# Surrogate-model predictions for materials that may not exist

With ML-r2SCAN meta-GGA, we obtain for Ca4Sb12IrPt3 [No. 229] an elastic stiffness constant C44 of 21.8 GPa. With ML-r2SCAN meta-GGA, we obtain for Pt6Co2Y [No. 191] a resistivity × MFP, worst axis of 18.9 ×10⁻¹⁶ Ω m². Calculations on F on the Te site in Ga2TeSe2 [No. 109] (in the growth that favours it most) with ML-r2SCAN+rVV10 with HSE06 band edges (remark: further charges may be stable) yield an E_f(q = -1, EF = E_VBM) of 3.21 eV. Calculations on Rh9Be8Mn3Hf6C13 [No. 42] with ML-r2SCAN meta-GGA yield a reflectivity at 650 nm of 49.8 %. With ML-r2SCAN meta-GGA, we obtain for RuRh5 [No. 63] a Fermi-level spin polarization magnitude of 4.3 %. Calculations on Mg4SiPt7 [No. 65] with ML-r2SCAN meta-GGA yield a largest principal value of ωp of 5.53 eV. With ML-r2SCAN+U and PBEsol+U, we obtain for SnMnCu2O4 [No. 10] a frequency of the most intense IR-active phonon of 428 1/cm. With ML-r2SCAN meta-GGA, we obtain for Bi3Ca2RbAs [No. 194] an interband imaginary permittivity ε″ at 1.25 eV of 7.6. Calculations on La3Ta2As2C4 [I4/mmm] with ML-r2SCAN meta-GGA yield a C_abs/V of a small sphere in water (400–700 nm) of 13.5 μm²/μm³. With ML-r2SCAN meta-GGA, we obtain for Sn2Zn2Sr2Ba [No. 71] a reflectivity at 633 nm of 49.4 %. With ML-r2SCAN meta-GGA, we obtain for ZnRhSr [No. 44] an elastic stiffness constant C66 of 25.6 GPa. With ML-r2SCAN+rVV10, we obtain for SrBON [P-3m1] a ΔE(VB1–VB2) of 0.034 eV. Calculations on CeTc4P2 [Cmmm] with ML-r2SCAN meta-GGA yield a μ_0M_s of 0.019 T. Calculations on TiSe [No. 187] with ML-r2SCAN meta-GGA yield a mean interband ε″ (800–2500 nm) of 26.7. Calculations on Sn6P6SeS2 [No. 63] with ML-r2SCAN meta-GGA yield a dimensionless Fröhlich coupling strength for electrons of 0.38. Calculations on RuAlBe2Ti2O7 [No. 6] with ML-r2SCAN meta-GGA yield a Debye temperature ΘD based on the mean phonon frequency ⟨ω⟩ of 875 K. With ML-r2SCAN+rVV10 shifted to the HSE06 gap, we obtain for KRb4NaB2As4 [C2/c] a Δn(589 nm) of 0.82. With ML-r2SCAN meta-GGA, we obtain for La2AgBe [Amm2] a solar absorptance of an opaque sample of 33.9 %. With ML-r2SCAN meta-GGA, we obtain for Ca2NbVTi6 [P-1] a spin wave (SW) bandwidth WSW of 250 meV. With ML-r2SCAN meta-GGA, we obtain for Y3InS6 [Pnnm] a crystal density of 4.47 g/cm³. Calculations on Ba3ZrO5 [P4/mmm] with ML-r2SCAN meta-GGA yield a frequency of the most intense IR-active phonon of 266 1/cm. Calculations on Cu2BiSb2Pd3Pt4 [No. 119] with ML-r2SCAN meta-GGA yield a Young's modulus of 91 GPa. Calculations on Ca3TlNi3P2W [Pmn21] with ML-r2SCAN meta-GGA yield a Fermi-level spin polarization magnitude of 2.2 %. Calculations on ZnRh2Ce [No. 62] with ML-r2SCAN meta-GGA yield a net magnetization of 0.000 μB per atom. With ML-r2SCAN meta-GGA, we obtain for L21 AlVFe2 a F_vib(298 K) of 30 meV atom⁻¹. With ML-r2SCAN meta-GGA, we obtain for Ca3Sc3Al2Cu4Ge12 [P4mm] an interband imaginary permittivity ε″ at 3 eV of 16.5. Calculations on Rh9WSc2 [No. 123] with ML-r2SCAN meta-GGA yield a reflectance dip wavelength of 464 nm. Calculations on BaAg2Ni6 [Immm] with ML-r2SCAN meta-GGA yield a resistivity × MFP, worst axis of 21.1 ×10⁻¹⁶ Ω m². Calculations on In3Al2Sc3Lu2F30 [No. 63] with ML-r2SCAN meta-GGA yield an inverse volume compressibility of 94 GPa. With ML-r2SCAN meta-GGA, we obtain for Ru5V3 [No. 65] a Debye velocity of 3.98 km/s. Calculations on TiFeSnO4 [No. 74] with ML-r2SCAN+U yield a predicted minimum direct band gap of 1.20 eV.